ML-r²SCAN shifted to the HSE06 gap gives Sr5Pd3Pt2F20 in I4/mcm a Δn (long-wavelength limit) of 0.054. ML-r²SCAN+rVV10 shifted to the HSE06 gap gives K₂SnNp₂S₆ in No. 4 a Δn (long-wavelength limit) of 0.40.